Values estimated by a neural network (not simulated directly):

| Crystal | Symmetry | Functional | Mean linear thermal expansion coefficient at room temperature from r2SCAN [ppm/K] |
|---|---|---|---|
| MgFe2O4 | P2/m | ML-r2SCAN, quasi-harmonic to first order | 9.7 |